Every entry in this file is a machine-learned estimate of what the listed functional would return, not a calculated or measured result. Some random noise has been added.

We consider a substitutional Ge atom at the junction of VNi3 and Si(110) (remark: an idealized interface), for which the ML-estimated r2SCAN minimum segregation energy (interface minus semiconductor interior, at the most favourable site) is about 0.1 eV.
Method: ML-estimated HSE06; property: pair binding energy; structure: a defect pair in bixbyite Y2O3 with a single Co interstitial next to the Fe_Y substitutional defect (remark: all defects neutral); value: about 2.71 eV.
ML-estimated HSE06 | substitutional Ge on the In site adjacent to a vacancy left by a missing In atom in zinc-blende InP | association energy (energy released on pairing, with all species neutral) | 1.5 eV
When the nearest-neighbour pair of Fe at a site normally held by Ge and the Zn-on-Ge substitution in germanium (remark: all defects neutral) is treated with ML-estimated HSE06, the defect-defect binding energy is about 0.4 eV.
In the ML-estimated HSE06 description of a single B atom replacing Ge as a nearest neighbour of an extra vanadium atom between lattice sites in SiGe, ordered as zinc blende (the real alloy is random), the binding energy (energy released when two neutral defects form a neutral pair) is 1.3 eV.
ML-estimated HSE06 puts the complex binding energy (sum of the two neutral formation energies minus that of the neutral pair) for a pair of adjacent defects in Ge comprising Zn at a site normally held by Ge and Y occupying one Ge site at 1.6 eV.
ML-estimated HSE06 predicts the defect-defect binding energy for Cr on the Si sublattice and the Ru-on-Si substitution side by side in silicon (remark: all defects neutral) to be about 1.44 eV.
